ML estimates for possibly hypothetical materials (not simulated directly).

beta-lead fluoride by ML-r²SCAN+rVV10 -> shear modulus of elasticity 25 GPa
a-SrAlOx (Sr:Al = 84:16) by ML-r²SCAN+rVV10 (remark: a learned potential made the glass) -> ΔE_form -3.0 eV/atom
WGd2O6 (C2/c, no. 15) by ML-DFT-r2SCAN -> heat of formation -3.3 eV/atom
amorphous Si20Te58In22 by ML-DFT-r2SCAN (remark: a learned potential made the glass) -> static dielectric constant 15
Mo6Ca2BaO18 (P-31m, no. 162) by ML-DFT-HSE06 -> predicted band-gap energy 2.0 eV
interface between Ag3Sb and 6H-SiC (0001) by ML-r²SCAN with HSE06 band edges (remark: this method failed a lab check) -> φBn 1.1 eV
AlIn3As4 (P-43m, no. 215), Sn substitutional on In (Sn_{In}) by ML-DFT-HSE06 (remark: further charges may be stable) -> E(0/-) - E_VBM 1.4 eV
PtGe23N32 (R-3m, no. 166), interstitial N (N_{i}) by ML-r²SCAN with HSE06 band edges (remark: further charges may be stable) -> E(0/-) - E_VBM 2.1 eV